At the ML-r²SCAN level, amorphous Ta0.51Ga0.35Sr0.14O1.2N0.49 (remark: a learned potential made the glass) shows an energy of formation of -2.22 eV/atom.
At the ML-r²SCAN level, amorphous MgO–TiO2–SiO2 (49 mol% MgO, 38 mol% TiO2, 13 mol% SiO2) (remark: a learned potential made the glass) shows an energy of formation of -2.97 eV/atom.
According to ML-r2SCAN+D3, amorphous Ge15Si12Te73 (remark: a learned potential made the glass) has an energy of formation of 0.06 eV/atom.
According to ML-r²SCAN, amorphous Y47Ge34Ti19 oxide (remark: a learned potential made the glass) has an energy of formation of -3.06 eV/atom.